Estimates, from a fitted model

compound | ML-estimated thermal conductivity κ [W/(cm K)]
ZrBr3.1008I0.1292 0.009
Cs2WO0.75Cl5.25 0.0059
Ag0.18Te0.82 0.074
Mg3Si2Te6 0.019
EuSe3 0.025
NaPrTi2O6 0.020
Yb3In5O12 0.060
Mg0.005Mn0.194Fe0.02Co0.776CO3 [R-3c] 0.040
Cd2HgN3 [R-3m] 0.038
TbLaO3 0.022
Si0.94Cu0.06 0.21
Ni0.74Sr0.26F2 0.026
Y0.06Ge0.94O2 0.10
InHS2 0.034
LaBSe2O 0.019
RbNbS3 0.008